Estimated by a model fitted to DFT

We ran ML-predicted r2SCAN+rVV10 on tetragonal FePt(001)/cubic ThO2(111) (remark: this method failed a lab check: work of separation) and found that its work of separation is 1.55 J/m².